None of the values below was calculated or measured; each is a machine-learned estimate of what the named method would yield. Some random noise has been added.

Note on a pair made of Se incorporated on the Ge sublattice and Ga incorporated on the Si sublattice in zinc-blende SiGe (an ordered alloy): binding energy of the complex for neutral defects (energy cost of separating the pair) with estimated HSE06 is 2.0 eV.
Estimated HSE06 predicts the binding energy (positive if they attract) (between neutral defects) for O-site C complexed with Hf-site Co in m-hafnium oxide to be about 2.91 eV.
For the Cu-vacancy pair (Cu(i)–V(Si)) in zircon-type HfSiO4, the binding energy (neutral defects, positive if bound) expected from estimated HSE06 is 8.47 eV.
As for a film of Zr(0001) on La2O3(0001) with an amount of fluorine equivalent to 0.58 ML at the interface (remark: this method failed a lab check: a work of adhesion's change between two substrates), the relaxed interfacial work of separation with estimated r2SCAN+rVV10 comes out at 1.63 J m-2.
Estimated impurity-modified work of separation for Co(0001) on TiC(110) with 2/3 ML of sulfur between them (remark: this method has passed no lab check, and failed one on pairs that react) (estimated r2SCAN+rVV10): 1.8 J m-2.
The estimated r2SCAN value of the solute segregation energy (energy with the dopant at its preferred interface site less that with it in the semiconductor) for a-Hf0.6Mg0.4O1.6 on Si(100) with substitutional zinc on the Si site at the interface (remark: an idealized interface; a learned potential made the glass) is -0.01 eV.
Note on the As_Hf-B_i complex in hafnium zirconium oxide (HfZrO4) (Pc, an ordered alloy): association energy (positive if bound) for neutral pair from neutral constituents with estimated HSE06 is 3.5 eV.
Evaluating the E_bind (neutral defects, energy cost of separating the pair) for the complex formed by a substitutional phosphorus dopant and a substitutional titanium dopant in germanium (Ge) with estimated HSE06 gives about 1.2 eV.
The estimated HSE06 result for the binding energy (positive if they attract) (between neutral defects) of Sc on Be's site next to Si on O's site in wurtzite BeO (P63mc) is 3.9 eV.
Evaluating the binding energy of the complex (neutral defects, energy released on pairing) for a vacancy of In next to Cl on O's site in bixbyite In2O3 (Ia-3) with estimated HSE06 gives about 3.0 eV.
Checked the estimated HSE06 stepwise interstitial binding energy for interstitial molybdenum added to the vacancy-dopant cluster As4V in germanium (remark: all defects neutral) and got 2.0 eV.
For reference, the estimated r2SCAN interfacial dopant segregation energy for the titanium interstitial at the boundary between Ge(100) and a film of Bi (remark: an idealized interface) is about -1.0 eV.
The estimated HSE06 number for the binding energy (positive means attraction) for neutral defects of the Sc<sub>i</sub>–Ru<sub>i</sub> center in zincblende SiGe (F-43m, #216, atomically ordered alloy) is 1.2 eV.
The association energy (positive = bound) for neutral defects obtained with estimated HSE06 for the Crᵢ–Se(O) pair in monoclinic HfO₂ (P2₁/c, #14) is -0.09 eV.
Going by estimated r2SCAN, the solute segregation energy (energy with the dopant at its preferred interface site less that with it in the semiconductor) for boron on a host lattice site at the interface between Pt3Sn and Ge(100) (remark: an idealized interface) should be about -0.3 eV.
For the energy of segregation (dopant at the optimal interface site minus dopant in the semiconductor) for one chromium atom in an interstitial position at an interface site in the Tl/Ge(100) stack (remark: an idealized interface), the estimated r2SCAN value is about -1.3 eV.
